Estimated by a model fitted to DFT

{"compound": "cubic In2O3", "space_group": "Ia-3, No. 206", "system": "Mo interstitial migration, bixbyite, 4+ charge state", "method": "ML-DFT-r2SCAN", "migration barrier [eV]": 1.63}